Machine-learning estimates for materials that may not exist (not first-principles results).

[ML-r²SCAN+rVV10] film of hexagonal ZrB2(0001) on trigonal BaZnO2(01-12) (remark: this method failed a lab check): work of separation = 3.05 J/m²
[ML-r²SCAN+rVV10 with HSE06 band edges] Amm2 La4O4Se3(100) on P-4m2 InGaAs2(100) [zincblende (110)]: valence offset (film less substrate) = -1.05 eV
[ML-r2SCAN] ZrMn7Co16Al8 [Fm-3m, #225], (311)-oriented surface: surface energy = 2.51 J/m²
[ML-r²SCAN+rVV10] Bi7Ge8SbTe20 [P3m1, #156], evaluated at temperature T = 300 K: isotopically pure lattice thermal conductivity = 1.08 W/(m K)
[ML-r2SCAN] HfGe [Pnma, #62], neutral hafnium monovacancy (VHf), hafnium-rich environment: formation energy = 2.64 eV
[ML-r²SCAN+rVV10] CrCd7BiTe5S2 [Cccm, #66]: hole mass = 0.86 m_e
[ML-HSE06] LaPrCd6As3P3 [R3m]: electronic permittivity = 12.4
[ML-r²SCAN+rVV10] film of orthorhombic KAs(010) on rhombohedral BaTiO3(11-20) (remark: this method failed a lab check): work of separation = 0.59 J/m²
[ML-r²SCAN+rVV10] Ba4AgGaS6 [P21/c, #14], (001)-oriented surface: surface energy = 0.65 J/m²
[ML-r²SCAN+D3] amorphous Ga22As6Se53Te19 (remark: a learned potential made the glass): predicted gap without tail states = 1.25 eV
[ML-r2SCAN] Y7Nb9Bi3C8 [Cm]: phonon-limited resistivity at 300 K = 70 μΩ cm
[ML-r2SCAN] K3NTeSe3 [Pnma], (011) surface: ionization energy = 4.48 eV
[ML-r2SCAN] Sr3Ga3Si2SbO14 [P321, #150]: electronic permittivity = 3.12
[ML-r²SCAN+rVV10] MoSi2(110)/ML Sb2Te3 junction: unrelaxed work of separation = 1.23 J/m²
[ML-r²SCAN+rVV10 with HSE06 band edges] RuAl(110)/ML WSi2N4 junction (remark: this method failed a lab check): electron barrier = 1.25 eV
[ML-r²SCAN with hybrid band edges] amorphous Hf0.8Ho0.2S1.63N0.18 in contact with GaN (remark: a learned potential made the glass; this method failed a lab check; 4f levels left out): electron barrier = 0.94 eV